Machine-learning estimates, not calculations

With estimated r2SCAN+rVV10, we obtain for Fm-3m Al(110) on F-43m ScAuSn(110) (remark: this method failed a lab check: work of separation) a work of separation of 1.95 J/m².
Calculations on cubic Co2MnSi (110)/tetragonal Cr5B3 (001) with estimated r2SCAN+rVV10 yield a work of separation of 5.18 J/m².